Task: estimate the ML-HSE06 on a learned potential's paths result for Ca_i migration in triclinic Li8Ca6CeRu3O18 [P1] (ion charge: 2, path: the easiest).
Answer: migration barrier 0.76 eV

Task: estimate the ML-r²SCAN+rVV10 on a learned potential's paths result for indium vacancy hopping in cubic In8Sb7P [F-43m] (ion charge: 3, path: the easiest).
Answer: migration barrier 1.47 eV

Task: estimate the ML-r²SCAN on a learned potential's paths result for silver vacancy hopping in cubic Al10Ga24Ag3Sn [Fm-3m] (path: the easiest).
Answer: migration barrier 1.56 eV

Task: estimate the ML-r²SCAN on a learned potential's paths result for strontium vacancy hopping in tetragonal Sr5Zr3Nb2O16 [I4] (ion charge: 2, path: the easiest).
Answer: migration barrier 2.49 eV